Surrogate-model predictions

- monoclinic HfO2, As at the Hf position complexed with C at the O position: ML-estimated HSE06 association energy for neutral pair from neutral constituents (positive if bound) 3.18 eV
- 4H-SiC, Li at the Si position complexed with Pt at the C position: ML-HSE06 association energy for (Li_Si–Pt_C)^- from Li_Si^2- + Pt_C^+ (positive if bound) 3.91 eV
- diamond cubic Si, substitutional Te complexed with the Li interstitial: ML-predicted HSE06 association energy for (Te_Si–Li_i)^3+ from Te_Si^2+ + Li_i^+ (positive if bound) -0.74 eV